A fitted model's guesses for known or invented materials:

Within ML-r2SCAN+rVV10, a-Hf0.8Si0.13Ti0.07O2 (remark: a learned potential made the glass) is found to have a Young's modulus of 134 GPa. Within ML-r2SCAN+rVV10, a-Hf0.75Zr0.22Al0.03OxNy (N/(N+O) = 0.37) (remark: a learned potential made the glass) is found to have a Young's modulus of 161 GPa. Within ML-r2SCAN+rVV10, a-Ta2O5-HfO2-TiO2 (31.6 mol% Ta2O5 and 22.4 mol% TiO2, balance HfO2) (remark: a learned potential made the glass) is found to have a Young's modulus of 112 GPa. amorphous Ga20Ge35Se45 was studied in ML-r2SCAN+rVV10 (remark: a learned potential made the glass), where its Young's modulus equals 43.9 GPa. a-In0.46Ga0.42Zn0.12O1.44 was studied in ML-r2SCAN+rVV10 (remark: a learned potential made the glass), where its Young's modulus equals 109 GPa. amorphous Hf81Al19 oxynitride with 17% N was studied in ML-r2SCAN+rVV10 (remark: a learned potential made the glass), where its Young's modulus equals 160 GPa. Within ML-r2SCAN+rVV10, a-Se68P22Ge5In5 (remark: a learned potential made the glass) is found to have a Young's modulus of 16.2 GPa. a-Si0.54Ca0.2Mg0.16B0.1OxNy (N/(N+O) = 0.39) was studied in ML-r2SCAN+rVV10 (remark: a learned potential made the glass), where its Young's modulus equals 109 GPa. Within ML-r2SCAN+rVV10, a-HfO2-Ta2O5-ZrO2 (19.8 mol% Ta2O5 and 8.4 mol% ZrO2, balance HfO2) (remark: a learned potential made the glass) is found to have a Young's modulus of 131 GPa. Within ML-r2SCAN+rVV10, amorphous Bi47Ta40Ti13 oxide (remark: a learned potential made the glass) is found to have a Young's modulus of 70 GPa. Within ML-r2SCAN+rVV10, a-In2O3-ZnO-SnO2-GeO2 (24.2 mol% In2O3, 23.6 mol% SnO2 and 22.4 mol% GeO2, balance ZnO) (remark: a learned potential made the glass) is found to have a Young's modulus of 102 GPa. a-S44Te35P21 was studied in ML-r2SCAN+rVV10 (remark: a learned potential made the glass), where its Young's modulus equals 16.3 GPa.